These calculated values have been blurred a little, so none is exact

Calculations on P interstitial migration in bixbyite Sc2O3 (-1 charge state) with approximate DFT (r2SCAN) yield a migration barrier in all three dimensions of 0.88 eV.
With approximate DFT (r2SCAN), we obtain for Au migration by the interstitial mechanism in BN (F-43m) (zinc-blende, charge -1) a migration barrier in all three dimensions of 5.72 eV.
With approximate hybrid DFT (HSE06), we obtain for In interstitial migration in bulk 2H-MoS2 (+1 charge state) (remark: r2SCAN's barrier changed by -0.25 eV from the smaller supercell to the larger, so it may not be converged in the cell's size) a migration barrier within the (0 0 1) plane of 1.08 eV.
Calculations on Cu interstitial migration in tetragonal SrTiO3 (+1 charge state) with approximate DFT (r2SCAN) yield a migration barrier in all three dimensions of 1.32 eV.